Estimates, from a fitted model

# ML-estimated band gap [electronvolts]; ML-estimated static dielectric constant ε_s; ML-estimated melting point [kelvins]; ML-estimated heat conductivity [W/(m K)]; ML-estimated tensile modulus [gigapascals]
CrGe2S6I: 1.53 8.8 1008 1.45 38.2
BaGeS3: 3.06 10.5 1245 1.07 40.5
K2RbInCl6: 4.49 6.6 882 0.85 19.5
In2FeTe3.2Se0.8: 0.95 13.3 1060 1.40 41.3
Zn0.69Mg0.31Ga2O4: 4.63 9.7 1928 8.1 212
Be3Bi2: 0.22 24.2 1110 7.1 71
CeTlSiO4: 3.07 15.0 1626 1.97 97